At the ML-r2SCAN+rVV10 level, Bi₂CrP₄ (C2/m) shows an E_coh (SOC) of 3.15 eV/atom.

At the ML-r2SCAN+rVV10 level, La₆GeSb₂Se₃ (C2/m) shows an E_coh (SOC) of 5.37 eV/atom.

At the ML-r2SCAN level, MgPdBr (Cmcm) shows an E_coh (SOC) of 3.25 eV/atom.

According to ML-r2SCAN, Zn2Ga5Ru5Pt3F5 (Pmmm) has an E_coh (SOC) of 4.43 eV/atom.

According to ML-r2SCAN, Pt4Al2In5 (P2/m) has an E_coh (SOC) of 4.12 eV/atom.

According to ML-r2SCAN, Ta2VRu (Fm-3m) has an E_coh (SOC) of 6.78 eV/atom.

At the ML-r2SCAN level, TaAl₄Zn₅ (P4/mmm) shows an E_coh (SOC) of 2.93 eV/atom.

At the ML-r2SCAN level, Ba₂KScO₄ (Cm) shows an E_coh (SOC) of 5.36 eV/atom.

According to ML-r2SCAN, Ca8B3N8 (C2/m) has an E_coh (SOC) of 5.11 eV/atom.

At the ML-r2SCAN level, Zr₅GeSb₃ (P6₃/mcm) shows an E_coh (SOC) of 5.23 eV/atom.

At the ML-r2SCAN level, MgPdAuZn (I-4m2) shows an E_coh (SOC) of 3.26 eV/atom.

According to ML-r2SCAN, SeIr₂In₂ (P4/nmm) has an E_coh (SOC) of 4.15 eV/atom.

According to ML-r2SCAN+rVV10, CaLaYPo4 (Cm) has an E_coh (SOC) of 3.90 eV/atom.

According to ML-r2SCAN, LaMg₅In₇ (Imm2) has an E_coh (SOC) of 2.41 eV/atom.

At the ML-r2SCAN+rVV10 level, Cs₃AgS₂ (R-3c) shows an E_coh (SOC) of 2.97 eV/atom.

At the ML-r2SCAN level, SrGa2In2 (P4/nmm) shows an E_coh (SOC) of 2.81 eV/atom.